Estimates for ideal, clean interfaces

hexagonal Mg(10-10) on a tetragonal Ag2BaGeS4(110) substrate; ML-predicted r²SCAN+rVV10 (remark: this method failed a lab check: work of separation); interface separation energy 1.27 J/m2
Fd-3m Si(111) on Fdd2 PtF4(110); ML-predicted r²SCAN+rVV10; interface separation energy 2.85 J/m2
tetragonal Ag2BaGeS4(001) on a trigonal CaIr2P2(10-10) substrate; ML-predicted r²SCAN+rVV10; interface separation energy 1.11 J/m2
tetragonal BaNb4O6(100) on a cubic Cu(100) substrate; ML-predicted r²SCAN+rVV10; interface separation energy 2.29 J/m2
cubic Fe3O4(100) on a rhombohedral KSmS2(10-14) substrate; ML-predicted r²SCAN+rVV10 (remark: this method failed a lab check: work of separation); interface separation energy 1.03 J/m2
monoclinic Ta2Se3(10-1) on an orthorhombic KO(010) substrate; ML-predicted r²SCAN+rVV10 (remark: this method failed a lab check: work of separation); interface separation energy 0.39 J/m2
cubic Ni3Si(111) on a cubic Fe(111) substrate; ML-predicted r²SCAN+rVV10; interface separation energy 4.01 J/m2
cubic BaMoO3(100) on a cubic YPt2(100) substrate; ML-predicted r²SCAN+rVV10; interface separation energy 2.68 J/m2
cubic KCl(100) on a monoclinic Ga4GeO8(20-1) substrate; ML-predicted r²SCAN+rVV10; interface separation energy 0.26 J/m2
cubic Al(111) on an orthorhombic ScAlN2(110) [wurtzite (10-10)] substrate; ML-predicted r²SCAN+rVV10 (remark: this method failed a lab check: work of separation); interface separation energy 1.83 J/m2
Na(110) on top of Mo2B(101); ML-predicted r²SCAN+rVV10 (remark: this method has passed no lab check, and failed one on pairs that react); work of interfacial separation per unit area 1.46 J/m2
Os(0001) on top of ZrC(110); ML-predicted r²SCAN+rVV10 (remark: this method has passed no lab check, and failed one on pairs that react); work of interfacial separation per unit area 4.8 J/m2
orthorhombic CaZrO3(010) on a cubic CdF2(110) substrate; ML-predicted r²SCAN+rVV10; interface separation energy 1.6 J/m2
orthorhombic Ba2In2O5(100) on an orthorhombic YCuS2(100) substrate; ML-predicted r²SCAN+rVV10; interface separation energy 2 J/m2
P4/nmm LaSF(001) on I4mm BaSrTi2O6(110) [perovskite (100)]; ML-predicted r²SCAN+rVV10; interface separation energy 0.95 J/m2
rhombohedral B13C2(0001) on a cubic NdB6(111) substrate; ML-predicted r²SCAN+rVV10; interface separation energy 3.24 J/m2
hexagonal Ti(10-10) on a cubic CoGa(110) substrate; ML-predicted r²SCAN+rVV10; interface separation energy 4.35 J/m2
tetragonal WB(001) on a hexagonal Hf(0001) substrate; ML-predicted r²SCAN+rVV10; interface separation energy 5.19 J/m2
P63/mmc Zr(0001) on R3m NiS(10-11); ML-predicted r²SCAN+rVV10; interface separation energy 4.28 J/m2
tetragonal Ti5Se4(110) on a cubic PtAl(100) substrate; ML-predicted r²SCAN+rVV10; interface separation energy 1.45 J/m2
P63/mmc Ti(10-10) on P-3m1 Pr2O3(0001); ML-predicted r²SCAN+rVV10 (remark: this method failed a lab check: work of separation); interface separation energy 2.17 J/m2
Ag(111) on top of BeO(10−10); ML-predicted r²SCAN+rVV10 (remark: this method failed a lab check: a work of adhesion's change between two substrates); work of interfacial separation per unit area 0.56 J/m2
RuAl(110) on top of Ta2O5(111); ML-predicted r²SCAN+rVV10 (remark: this method failed a lab check: a work of adhesion's change between two substrates); work of interfacial separation per unit area 1.42 J/m2
P63/mmc TiSe(10-10) on P63/mmc Hf2S(10-12); ML-predicted r²SCAN+rVV10; interface separation energy 2.69 J/m2